Surrogate-model predictions for materials that may not exist

When FrCs3Cd4In4Cl24 (P-1) is calculated with ML-r2SCAN+rVV10, the m_h* is 8 m0.